Surrogate-model predictions

[ML-estimated r2SCAN+rVV10] TbHg(110) on Ga(111): work of separation W_sep = 2.05 J/m²
[ML-estimated r2SCAN+rVV10] LiGa(111) on cubic CuI(111)B (remark: this method failed a lab check: work of separation): work of separation W_sep = 0.79 J/m²
[ML-estimated r2SCAN+rVV10] I4/mmm PbF4(001) on Fm-3m RbBr(100): work of separation W_sep = 0.33 J/m²
[ML-estimated r2SCAN+rVV10] P4/nmm LaCuOS(102) on R-3m Ba2NF(10-14): work of separation W_sep = 1.14 J/m²
[ML-estimated r2SCAN+rVV10] P63/mmc Co(10-10) on P4/mmm TiAl(001): work of separation W_sep = 4.98 J/m²
[ML-estimated r2SCAN+rVV10] MnIr(110) on BeO(10-10) (remark: this method failed a lab check: work of separation): work of separation W_sep = 1.42 J/m²
[ML-estimated r2SCAN+rVV10] Fe3Al2Si4(010) on W5Si3(101): work of separation W_sep = 3.83 J/m²
[ML-estimated r2SCAN+rVV10] ZrB12(110) on cubic ZnS(110) (remark: this method failed a lab check: work of separation): work of separation W_sep = 1.69 J/m²
[ML-estimated r2SCAN+rVV10] ZrGe(110) on ZrTe(10-10): work of separation W_sep = 1 J/m²
[ML-estimated r2SCAN+rVV10] Zr3Al3C5(0001) on CaI2(0001) (remark: this method failed a lab check: work of separation): work of separation W_sep = 0.29 J/m²
[ML-estimated r2SCAN+rVV10] P63/mmc Tm(10-10) on P63/mmc Ti2InN(0001): work of separation W_sep = 3.23 J/m²
[ML-estimated r2SCAN+rVV10] Cr(100) on HfW2(110): work of separation W_sep = 4.08 J/m²
[ML-estimated r2SCAN+rVV10] Mg(10-11) on SrF2(110) (remark: this method failed a lab check: work of separation): work of separation W_sep = 0.55 J/m²
[ML-estimated r2SCAN+rVV10] Ti(0001) on Pr(0001): work of separation W_sep = 2.76 J/m²
[ML-estimated r2SCAN+rVV10] PbS(111) on SnO2(100): work of separation W_sep = 0.42 J/m²
[ML-estimated r2SCAN+rVV10] Ti3O(0001) on Cu3Au(111): work of separation W_sep = 4.05 J/m²
[ML-estimated r2SCAN+rVV10] HfMo2(110) on CaCl2(110) (remark: this method failed a lab check: work of separation): work of separation W_sep = 0.8 J/m²
[ML-estimated r2SCAN+rVV10] Fm-3m PrH2(111) on Immm RbO(011) (remark: this method failed a lab check: work of separation): work of separation W_sep = 0.2 J/m²
[ML-estimated r2SCAN+rVV10] Nb3B2(110) on CoSi2(110): work of separation W_sep = 4.83 J/m²
[ML-estimated r2SCAN+rVV10] Pm-3m NiAl(110) on P63/mmc Co(10-11): work of separation W_sep = 3.74 J/m²
[ML-estimated r2SCAN+rVV10] V6Si5(010) on Al(100): work of separation W_sep = 3.03 J/m²
[ML-estimated r2SCAN+rVV10] I4/mmm Pt2Si(112) on Pnma YScO3(001) (remark: this method failed a lab check: work of separation): work of separation W_sep = 1.81 J/m²
[ML-estimated r2SCAN+rVV10] Pm-3m Ti3InN(110) on F-43m TiCoSb(110) (remark: this method failed a lab check: work of separation): work of separation W_sep = 3.7 J/m²
[ML-estimated r2SCAN+rVV10] P63/mmc Ru(10-11) on P4/mcc TaTe4(110): work of separation W_sep = 2.12 J/m²